# Learned estimates of DFT results for known or invented materials (not first-principles results)

formula	symmetry	theory	electron effective mass m* [m₀]
CuHg2ZnF8	P-1	ML-r2SCAN+U	0.53
orthorhombic AlK2Sb2Tl	Ibam	ML-r2SCAN+rVV10	0.44
orthorhombic O11SnSrV2W	Pmn21	ML-r²SCAN	3.4
Sr3Ca28GaS7N17	Cm	ML-r2SCAN+rVV10	0.48
monoclinic Bi3F24KRb3Tl	P21/c	ML-r²SCAN	3.3
tetragonal S5Se2TeZn8	I4/mmm	ML-r²SCAN	0.188
triclinic CdCl2I	P-1	ML-r2SCAN+rVV10	0.99
monoclinic Cl4KTa	C2/c	ML-r2SCAN+U+rVV10	6.0